The ML-estimated C44 of VGaO₃ is 78 GPa.